Machine-learning estimates, not calculations

Cu15Si4(100) on a TbTe(100) substrate by estimated r2SCAN+rVV10 → W_sep 1.5 J/m2
MnF2(100) on a Zn2V2O7(111) substrate by estimated r2SCAN+rVV10 → W_sep 0.7 J/m2
Ru4Si3(010) on a SrCO3(001) substrate by estimated r2SCAN+rVV10 (remark: this method failed a lab check: work of separation) → W_sep 0.5 J/m2
Fm-3m Al(100) on Pnma TiSi(210) by estimated r2SCAN+rVV10 → W_sep 2.2 J/m2
Ni(110) on an α-W(100) substrate by estimated r2SCAN+rVV10 → W_sep 4.8 J/m2
Cmcm YGe3(010) on I-43d Y2C3(110) by estimated r2SCAN+rVV10 → W_sep 2.3 J/m2
BaS(100) on a BeO(11-20) substrate by estimated r2SCAN+rVV10 → W_sep 0.6 J/m2
HoTl(110) on a Mg(10-10) substrate by estimated r2SCAN+rVV10 → W_sep 1.6 J/m2
La2BiO2(101) on a BaCl2(001) substrate by estimated r2SCAN+rVV10 (remark: this method failed a lab check: work of separation) → W_sep 0.6 J/m2
HoTe(100) on a FePt(100) substrate by estimated r2SCAN+rVV10 → W_sep 2.5 J/m2
Ni(111) on CaF2(110) (fluorite structure) by estimated r2SCAN+rVV10 (remark: this method failed a lab check: a work of adhesion's change between two substrates) → W_sep 0.6 J/m2
α-W(100) on an AlF3(11-20) substrate by estimated r2SCAN+rVV10 (remark: this method failed a lab check: work of separation) → W_sep 1 J/m2
RbLuSe2(10-14) on a NaBr(110) substrate by estimated r2SCAN+rVV10 → W_sep 0.4 J/m2
MnSb(10-11) on a Ti2GaN(0001) substrate by estimated r2SCAN+rVV10 → W_sep 3.5 J/m2
Al(111) on a rock salt-type TiN(110) substrate by estimated r2SCAN+rVV10 (remark: this method has passed no lab check, and failed one on pairs that react) → W_sep 2.8 J/m2
Fmmm Rb2P3(111) on I4/mmm Ba2ZrO4(001) by estimated r2SCAN+rVV10 → W_sep 0.4 J/m2